B26H24CuF2P4O8 (P-1) / ML-r2SCAN+rVV10 / predicted band gap 1.90 eV
a-SiO<sub>2</sub>/a-HfO<sub>2</sub> interface with La–C oxide interlayer (cation ratio 75:25) / ML-r²SCAN (remark: a learned potential made the glass; this method failed a lab check; the HfO2 is largely crystalline) / ΔV<sub>T</sub> -0.615 V
W<sub>2</sub>Si<sub>3</sub>As<sub>3</sub>S<sub>4</sub> (P-6), As vacancy defect / ML-DD-RSH-CAM (remark: further charges may be stable) / ε(0/-) − E<sub>v</sub> 0.80 eV
monolayer MoSi2N4 on Bi(0001) / ML-r2SCAN+rVV10 / work of separation without relaxation 0.24 J m⁻²
Sr<sub>2</sub>Y<sub>2</sub>Zn<sub>3</sub>Si<sub>5</sub> (P-6m2) / ML-r²SCAN / ΔE<sub>f</sub> -0.58 eV per atom
Sb<sub>2</sub>Ti<sub>4</sub>O<sub>11</sub> (C2/c), Ti-on-Sb antisite / ML-HSE06 (remark: further charges may be stable) / ε(+/0) − E<sub>v</sub> 2.58 eV
FrSrP (P4/nmm) / ML-r2SCAN+rVV10 / CBM effective mass 0.251 m0
ordered Cs<sub>0.5</sub>Na<sub>0.5</sub>BeInF<sub>6</sub> (P-1) / ML-r²SCAN / CBM effective mass 0.72 m0